Properties predicted by machine learning for known or invented materials (not calculations):

ML-r²SCAN+rVV10 with HSE06 band edges predicts that Cd(0001) on Zr-ended CaZrO3(010) (orthorhombic perovskite structure) has an electron barrier of 2.02 eV.

ML-r²SCAN+rVV10 with HSE06 band edges gives Au(001) deposited on TiO2-terminated SrTiO₃(001) an electron barrier of 0.68 eV.